1. Pa2Zn2InPt4W2 (Pm), (110) surface: ML-r2SCAN E_vac − EF 4.0 eV
2. amorphous Al₀.₄₁Hf₀.₃₁Te₀.₂₁B₀.₀₇O₀.₇₇N₀.₆₆: ML-r²SCAN+rVV10 (remark: a learned potential made the glass) formation energy -2.1 eV per atom
3. Al₂Ge₂O₇(111̄) covered by PtSi(011): ML-r²SCAN+rVV10 with HSE06 band edges (remark: this method failed a lab check) n-SBH 1.2 eV
4. 2L-Ti₂AsS₂: ML-r²SCAN+rVV10 (remark: this method failed a lab check) ideal work of separation 0.37 J/m^2
5. In₀.₆₈₇₅Ga₀.₃₁₂₅As₀.₄₃₇₅P₀.₅₆₂₅/Al₀.₅Ga₀.₅As₀.₄₃₇₅Sb₀.₅₆₂₅ heterojunction, coherently strained to (001)-oriented InP: ML-HSE06 + SOC (remark: this method failed a lab check) conduction-band edge of Al₀.₅Ga₀.₅As₀.₄₃₇₅Sb₀.₅₆₂₅ above that of In₀.₆₈₇₅Ga₀.₃₁₂₅As₀.₄₃₇₅P₀.₅₆₂₅ 0.8 eV
6. Ima2 Ba2In2O5(100) on I-42d CuGaSe2(101): ML-r²SCAN+rVV10 with HSE06 band edges valence-band edge of Ba₂In₂O₅ above that of CuGaSe₂ -0.6 eV
7. lanthanum yttrium magnesium oxide La₂YMgO (No. 123): ML-r2SCAN free-carrier plasma frequency 3.6 eV
8. barium manganese selenide BaMnSe₂ (No. 122): ML-HSE06 with spin-orbit coupling where it matters, averaged at 300 K, over all directions average hole effective mass (HSE06) 1.4 m_e
9. AlInN₂(110) [wurtzite (10-10)]/trigonal SiO₂(101̄0) junction, fit 2: ML-r²SCAN+rVV10 with HSE06 band edges valence-band edge of AlInN₂ above that of SiO₂ 2.2 eV
10. Hf(0001) on BaF2(110) (fluorite structure): ML-r²SCAN+rVV10 (remark: this method failed a lab check) work of separation W_sep 0.8 J/m^2
11. V2AlC on diamond(111): ML-r²SCAN with HSE06 band edges (remark: this method failed a lab check) n-SBH 4.3 eV
12. Ba₈Zn₄BiSb₃O₂₄ (No. 225): ML-r2SCAN bulk modulus B0 129 GPa
13. Fm-3m ZrN(100) on Cmc21 Mg2PN3(100): ML-r²SCAN+rVV10 with HSE06 band edges (remark: this method failed a lab check) n-SBH 2.3 eV
14. amorphous SiO₂-Y₂O₃-Al₂O₃ (molar ratio 71.8:18.6:9.6): an ML model of a learned potential density 3.2 g/cc
15. calcium zinc cadmium oxide CaZn₄Cd₃O₈ (No. 122): ML-r²SCAN and r²SCAN+rVV10 static relative permittivity 10
16. Zr4O7(O2) (P1): ML-r²SCANh static relative permittivity 21
17. lithium manganese sulfide Li₆MnS₄ (No. 137): ML-evGW0 predicted band gap 4.8 eV
18. Nb(110) bonded to Mo-terminated MoC(0001): ML-r²SCAN+rVV10 (remark: this method failed a lab check) work of separation W_sep 5.0 J/m^2
19. (001) ZrSbSe surface (No. 71): an ML model of the study of adsorption in HSE06+D4 (starting from r²SCAN+rVV10's structures) HSE06+D4 adsorption energy of sulfur -0.3 eV
20. Ir(111) bonded to CaWO₄(112): ML-r²SCAN+rVV10 (remark: this method failed a lab check) work of separation W_sep 0.8 J/m^2
21. lithium lutetium oxide Li₁₀Lu₁₀O₁₉ (No. 5): ML-r2SCAN effective mass of electrons 0.7 m_e
22. Mn₂Tl₅InCoCl₁₈ (No. 2): ML-HSE06 predicted band gap 1.1 eV
23. amorphous Nb₂O₅-SnO₂ (molar ratio 37.9:62.1): ML-r²SCAN with HSE06's shift (remark: a learned potential made the glass; this method failed a lab check) predicted Tauc optical gap 3.9 eV
24. Hg3BeSe4 (C222), interstitial Se: ML-HSE06 (remark: further charges may be stable) (+/0) level relative to the valence band maximum 0.4 eV